ML-r2SCAN meta-GGA gives Co2 In1 La2 (space group Immm, orthorhombic) an elastic constant (C33) of 89 GPa.

ML-r2SCAN shifted to the HSE06 gap predicts that O6 Sr2 V1 Y1 (space group R-3, rhombohedral) has a refractive index at 589 nm of 2.33.

ML-r2SCAN+U shifted to the HSE06 gap predicts that Cu1 O6 Ra2 W1 (space group Fmmm, orthorhombic) has an onset of direct absorption at 10 per μm of 3.70 eV.

ML-r2SCAN meta-GGA gives Ta6CoAg5 (space group Immm) a reflectance (dip in reflectance) of 47.9 %.

ML-r2SCAN meta-GGA predicts that Ag4 Ba2 Cu1 Mg16 Sr4 (space group P63/mmc, hexagonal) has a states at the Fermi level of 0.604 per eV per atom.

ML-r2SCAN meta-GGA predicts that Ti10Ge8C3N3 (space group C2) has a cohesive energy with spin-orbit coupling of 5.68 eV/atom.

ML-r2SCAN meta-GGA gives Ba3SrAg2 (space group I-4m2) a reflectance (550 nm) of 53.2 %.

ML-r2SCAN meta-GGA gives K3TaO(HF2)F5 (space group C2/c) a r2SCAN gap without the coupling of 5.84 eV.

ML-r2SCAN meta-GGA predicts that Li3Y3GaSn2C3 (space group Cm) has an interband ε2 (1 eV) of 18.6.

ML-r2SCAN+U predicts that SbGeNbO6 (space group P42nm) (at 300 K) has a median free path (heat carriers) of 18.8 nm.

ML-r2SCAN meta-GGA gives Ba1 O9 Si3 Ti1 (space group P-6c2, hexagonal) a size of hydrostatic d of 0.07 pC/N.

ML-r2SCAN+U shifted to the HSE06 gap predicts that Nb1 O8 Si2 Tl1 (space group I-4m2, tetragonal) has a direct absorption at 589 nm of 0.0 per μm.

ML-r2SCAN meta-GGA predicts that CaPd2Ge3 (space group Cmcm) has a resistivity times mean free path of 20.3 ×10⁻¹⁶ Ω m².

ML-r2SCAN+rVV10 shifted to the HSE06 gap predicts that NH4CH2NS2 (ammonium carbamodithioate) (space group Pca21, orthorhombic) has a refractive index at long wavelengths of 1.91.

ML-r2SCAN meta-GGA gives Bi1 Ga5 Mg4 (space group Pmmm, orthorhombic) an interband ε2 (3 eV) of 10.3.

ML-r2SCAN shifted to the HSE06 gap predicts that Cs1 O6 Sb1 U1 (space group Imma, orthorhombic) has a refractive index at 589 nm (along c) of 1.99.